Machine-learning estimates, not calculations

formula & space group & case & functional & result \\
\hline
monoclinic zirconium(IV) oxide & P21/c, no. 14 & Hf_Zr-S_O & ML-predicted DFT-HSE06 & complex binding energy (Hf_Zr^{0} + S_O^{+6} ⇌ (Hf_Zr-S_O)^{+6}, > 0 is attractive) -0.02 eV \\
alpha-Al2O3 & R-3c & Se on O's site next to Sn on Al's site & ML-estimated DFT-HSE06 & complex binding energy (EF = Ev + Eg/2, > 0 is attractive) 0.35 eV \\